These calculated values have been blurred a little, so none is exact

Crystal	Symmetry	Case	Method	Remark	Result
zircon-type hafnium(IV) silicate	-	fluorine dopant on an oxygen site next to an aluminum dopant on a silicon site	approximate HSE06 hybrid DFT	Al_Si–F_O(-2) has rearranged away from the named sites; the host may rearrange around Al_Si–F_O(-2); the host may rearrange around F_O(-1)	binding energy Eb ((Al_{Si}–F_{O})′′ formed from Al_{Si}′ + F_{O}′, positive means attraction) -0.42 eV
monoclinic zirconium(IV) oxide	P2_1/c	chlorine dopant on an oxygen site next to an aluminum dopant on a zirconium site	approximate HSE06 hybrid DFT	-	binding energy Eb ((Al_{Zr}–Cl_{O})× formed from Al_{Zr}′ + Cl_{O}•, positive means attraction) 1.55 eV
β-Ga2O3	C2/m	C on O's site next to F on O's site	approximate HSE06 hybrid DFT	-	binding energy Eb (EF at midgap, positive means attraction) -0.91 eV
c-elemental silicon	-	nitrogen interstitial defect next to a bismuth substitutional	approximate HSE06 hybrid DFT	-	binding energy Eb ((Bi_{Si}–N_{i})× formed from Bi_{Si}• + N_{i}′, positive means attraction) 1.05 eV
zinc blende indium monophosphide	-	zinc dopant on an indium site next to a zinc dopant on an indium site	approximate HSE06 hybrid DFT	-	binding energy Eb ((Zn_{In}–Zn_{In})′′ formed from Zn_{In}′ + Zn_{In}′, positive means attraction) -0.24 eV
monoclinic hafnium(IV) oxide	P2_1/c	fluorine interstitial defect next to a calcium dopant on a hafnium site	approximate HSE06 hybrid DFT	Ca_Hf–F_i(-1) can rearrange into a lower defect; the host may rearrange around Ca_Hf–F_i(-1); Ca_Hf–F_i can rearrange into a lower defect; the host may rearrange around Ca_Hf(0); F_i(+1) can rearrange into a lower defect; F_i can rearrange into a lower defect	binding energy Eb (Fermi level at the host's own trapped hole's level, positive means attraction) 0.38 eV
4H-carborundum	-	hydrogen interstitial defect next to interstitial carbon	approximate HSE06 hybrid DFT	-	binding energy Eb (EF at midgap, positive means attraction) 2.5 eV
wurtzite gallium mononitride	P6_3mc	gallium vacancy next to a germanium dopant on a gallium site	approximate HSE06 hybrid DFT	-	binding energy Eb ((Ge_{Ga}–V_{Ga})′ formed from Ge_{Ga}• + V_{Ga}′′, positive means attraction) 0.97 eV
rhombohedral lanthanum aluminium oxide	-	hydrogen interstitial defect next to a nitrogen dopant on an oxygen site	approximate HSE06 hybrid DFT	-	binding energy Eb ((N_{O}–H_{i})•••• formed from N_{O}••• + H_{i}•, positive means attraction) -0.95 eV
corundum (aluminum(III) oxide)	-	fluorine dopant on an oxygen site next to a fluorine dopant on an oxygen site	approximate HSE06 hybrid DFT	-	binding energy Eb ((F_{O}–F_{O})′′ formed from F_{O}′ + F_{O}′, positive means attraction) 0.82 eV
zircon-type ZrSiO4	-	hydrogen interstitial defect next to a zirconium vacancy	approximate HSE06 hybrid DFT	v_Zr(-4) may not be converged	binding energy Eb ((V_{Zr}–H_{i})′′′ formed from V_{Zr}′′′′ + H_{i}•, positive means attraction) 3.09 eV
indium gallium zinc oxide	P2/m	lithium dopant on a zinc site next to a hafnium dopant on an indium site, chemically ordered alloy	approximate HSE06 hybrid DFT	-	binding energy Eb ((Hf_{In}–Li_{Zn})•• formed from Hf_{In}• + Li_{Zn}•, positive means attraction) 0.11 eV
diamond-cubic germanium	Fd-3m	indium substitutional next to an indium substitutional	approximate HSE06 hybrid DFT	-	binding energy Eb ((In_{Ge}–In_{Ge})× formed from In_{Ge}′ + In_{Ge}′ + 2 h⁺, positive means attraction) 0.34 eV
ordered Hf0.5Zr0.5O2	Pc	strontium dopant on a hafnium site next to a nitrogen dopant on an oxygen site, chemically ordered alloy	approximate HSE06 hybrid DFT	-	binding energy Eb ((N_{O}–Sr_{Hf})•• formed from N_{O}•••• + Sr_{Hf}′′, positive means attraction) 2 eV
carbon	Fd-3m	vacancy next to a tin substitutional	approximate HSE06 hybrid DFT	-	binding energy Eb ((Sn_{C}–V_{C})•• formed from Sn_{C}× + V_{C}••, positive means attraction) 9.06 eV
zinc blende aluminium arsenide	F-43m	aluminum vacancy next to an oxygen dopant on an arsenic site	approximate HSE06 hybrid DFT	v_Al can rearrange into a lower defect	binding energy Eb ((O_{As}–V_{Al})× formed from O_{As}• + V_{Al}′, positive means attraction) 1.74 eV